# Learned estimates of DFT results for possibly hypothetical materials (not simulated directly)

When ScFe2ZnAs2 in P6_3/mmc, hexagonal is calculated with ML-r2SCAN, the bulk modulus B is 94 GPa.
When K on Ba's site in Ba3Sr4O7 in Immm (in the growth that favours it most) is calculated with ML-r2SCAN with HSE06 band edges (remark: further charges may be stable), the formation energy with the Fermi level at midgap is -0.92 eV.
We ran ML-r2SCAN on amorphous In7Hf3 (remark: a learned potential made the glass) and found that its density is 9.41 g/cm3.
When a S vacancy in W2SeS3 in P3m1, trigonal (in the growth that favours it most) is calculated with ML-r2SCAN+rVV10 with HSE06 band edges (remark: further charges may be stable), the formation energy with the Fermi level at midgap is 2.07 eV.
When selenium monosulfide in P1, triclinic is calculated with ML-HSE06, the optical dielectric constant is 6.03.
When Al14GaCuSi3B4 in Amm2, orthorhombic is calculated with ML-r2SCAN, the bulk modulus B is 109 GPa.
We ran ML-r2SCAN on Mg5In18Fe10Sn12 in R3, rhombohedral and found that its formation energy is 0.07 eV atom⁻¹.
When Sm on Zn's site in ZnRh2O4 in Fd-3m is calculated with ML-HSE06 (remark: further charges may be stable; 4f levels left out), the (+/0) thermodynamic transition level above the valence band edge is 2.73 eV.
We ran ML-r2SCAN on a dilute Cr solute in Cu in P63/mmc and found that its heat of solution with respect to the pure elemental solute is 0.64 eV.
When an Al5C3N(0001)/BaMg2Bi2(0001) stack is calculated with ML-r2SCAN+rVV10 with HSE06 band edges, the VBO (Al5C3N − BaMg2Bi2) is -1.78 eV.
When Al3B3As4P2 in C2/c, monoclinic is calculated with ML-r2SCAN, the bulk modulus B is 105 GPa.
We ran ML-r2SCAN on a (111) slab of VZn5Cu2Si2 in Cm, monoclinic and found that its electron work function is 4.35 eV.